The numbers that follow are not calculations or measurements: all are machine-learned estimates of what the specified method would give. Some random noise has been added.

For the binding energy Eb for neutral pair from neutral constituents (positive = bound) for the Cu–Mn complex (Cu_Ge–Mn_i) in zinc-blende SiGe (F-43m, cubic, an ordered alloy), the surrogate HSE06 hybrid DFT value is 1.77 eV.
The surrogate HSE06 hybrid DFT prediction for the pairing energy (positive means attraction) for neutral pair from neutral constituents of the complex formed by a vacant Ti site and Se substituting for O in tetragonal strontium titanate (I4/mcm) is 4.0 eV.
According to surrogate HSE06 hybrid DFT, the pair binding energy for neutral pair from neutral constituents (energy cost of separating the pair) for hydrogen at the oxygen position paired with gold at the germanium position (HO–AuGe) in tetragonal GeO2 equals about 1.6 eV.
Property: binding energy of the complex (neutral defects, isolated defects minus complex); system: the (Sb_Hf + Mn_i) complex in HfSiO4 (No. 141); surrogate HSE06 hybrid DFT value: 1.50 eV.
As for H on O's site next to interstitial O in rutile GeO2 (P42/mnm), the binding energy (positive if they attract) (between neutral defects) with surrogate HSE06 hybrid DFT comes out at about 5.81 eV.
In this work, the best-site segregation energy for an extra zinc atom between lattice sites at the interface of La on Ge (100) (remark: an idealized interface) at the surrogate r2SCAN meta-GGA level is -3.1 eV.
For diamond-cubic Ge (Fd-3m) containing interstitial tungsten attached to a single P2V defect, we find the surrogate HSE06 hybrid DFT sequential binding energy (energy with which the preformed neutral cluster holds one further neutral interstitial) to be 3.35 eV.
According to surrogate HSE06 hybrid DFT, the complex binding energy (energy cost of separating the pair) for neutral pair from neutral constituents for the Sn_Ge-Mnᵢ associate in α-Ge equals 0.2 eV.
In surrogate HSE06 hybrid DFT, the association energy (positive = bound) for neutral pair from neutral constituents associated with a pair made of yttrium on the tungsten site and an interstitial oxygen atom in 2H-tungsten disulfide (P6_3/mmc) is 0.6 eV.
The surrogate HSE06 hybrid DFT prediction for the E_bind for neutral pair from neutral constituents (energy released on pairing) of P_Mo–Y_Mo in 2H-MoS₂ is 0.48 eV.
The predicted overall binding energy for a complex of one vacancy and two Te and one As on adjoining lattice sites in diamond cubic silicon (remark: all defects neutral), using surrogate HSE06 hybrid DFT, is 7.8 eV.
For La2O3 (0001) coated with Rh (001), with chlorine at an areal density of 13.1 nm^-2 at the boundary (remark: not checked against measurements), surrogate r2SCAN meta-GGA gives the relaxed work of adhesion as 0.9 J/m2.
Within the surrogate HSE06 hybrid DFT approximation, the binding energy (positive if they attract) (between neutral defects) for the manganese-carbon pair (Mn_Ge–C_Si) in zinc-blende Si0.5Ge0.5 (F-43m, ordered alloy structure) takes the value 0.91 eV.
For the segregation energy (minimum dopant energy over interface sites minus its energy within the semiconductor) of one gold atom in an interstitial position at the interface of Yb3Ge5 on Si (111) (remark: an idealized interface), surrogate r2SCAN meta-GGA yields -2.0 eV.
The entry for a film of Ir (001) on Pd2Si (10-11) with carbon impurities at 1.1e15 cm⁻² at the interface (remark: this method has passed no lab check, and failed one on pairs that react) records the surrogate r2SCAN+rVV10 work of separation (relaxed separated slabs minus the joined interface, per unit area, with the impurity on its preferred side) as about 2.4 J/m2.
With surrogate r2SCAN meta-GGA, the interface segregation energy for bismuth at a site normally held by Si at the SiGe (100) face beneath a layer of amorphous La0.9Ga0.1O1.5 (remark: an idealized interface; a learned potential made the glass) is -0.38 eV.
